Predictions of a model fitted to DFT for real and hypothetical materials (not simulated directly).

| compound | space group | method | electron band mass [m_e] |
|---|---|---|---|
| Rb4Au2BrClF16 | C2/c, No. 15 | ML-r2SCAN | 20.4 |